# A fitted model's guesses for materials that may not exist

Cs9LaAg6SF28 (C2/c) / ML-r2SCAN shifted to the HSE06 gap / index of refraction for c-polarized light (589 nm): 1.7
Ra2HoSbO6 (Fm-3m) / ML-DFT-r2SCAN / sum of IR intensities: 7939 km/mol
SrCa$_{2}$ZrPb$_{2}$Se$_{3}$S$_{4}$ (R3) / ML-r2SCAN shifted to the HSE06 gap / index of refraction n for 589 nm light: 3.1
KCa$_{2}$AsS$_{4}$ (I$\bar{4}$2m) / ML-DD-r2SCANH with spin-orbit coupling / DD-r²SCANH E$_{g}$(min. direct) − E$_{g}$(fundamental): 0.06 eV
C$_{11}$H$_{9}$F$_{2}$Al$_{3}$O$_{2}$ (P2$_{1}$) / ML-r2SCAN+rVV10 / energy distance from the lowest conduction band to the next: 0.0 eV
Ba$_{2}$Pd$_{3}$Sn$_{4}$B (P$\bar{4}$m2) / ML-DFT-r2SCAN / ρ: 7.5 g/cm3
hexagonal WSe$_{2}$(0001) deposited on tetragonal BaWO$_{4}$(101) / ML-r2SCAN+rVV10 with HSE06 band edges / barrier height for electrons going from BaWO$_{4}$ to WSe$_{2}$: -3.2 eV
LaBiGa2O6 (Cmc21) / ML-DFT-r2SCAN / ρ: 7.7 g/cm3
Nd$_{3}$FeC$_{4}$ (C2/m) / ML-DFT-r2SCAN / bare Drude plasma energy: 2.2 eV
Sc$_{3}$YGa$_{2}$ (P$\bar{3}$m1) / ML-DFT-r2SCAN / rms electron group velocity at E$_{F}$: 2.5 ×10⁵ m/s
YCoRuGa$_{2}$ (I$\bar{4}$m2) / ML-DFT-r2SCAN / spin polarisation of the current: 14 %
Al$_{4}$Si$_{3}$ (P4/mmm) / ML-DFT-r2SCAN / localized surface plasmon resonance quality factor −ε$_{1}$/ε$_{2}$ at 633 nm: 0.3
YRhGaSb3 (C2/m) / ML-r2SCAN+rVV10 / modulus of elasticity in tension: 96 GPa
PrTaO4 (P21/c) / ML-DFT-r2SCAN / largest phonon DOS gap: 25 cm-1
I41/a HfGeO4(112) on R-3m KPrO2(10-14) / ML-r2SCAN+rVV10 with HSE06 band edges (remark: 4f levels left out) / barrier height for electrons going from KPrO$_{2}$ to HfGeO$_{4}$: 0.2 eV
Ca6Rh5Sn (Immm) / ML-DFT-r2SCAN / small-sphere absorption in water over the 400–700 nm range: 32 μm²/μm³